# Learned estimates of DFT results for known or invented materials (not first-principles results)

| formula | method | remark | result |
|---|---|---|---|
| Cr(110) on NaTaO3(120) (orthorhombic perovskite structure) | ML-r2SCAN+rVV10 with HSE06 band edges | - | electron barrier 0.00 eV |
| GaAs0.75P0.25/Al0.1875Ga0.8125As0.125P0.875 on GaAs0.6P0.4(001) | ML-HSE06 + spin-orbit coupling | this method failed a lab check | electron barrier from the first layer into the second -0.14 eV |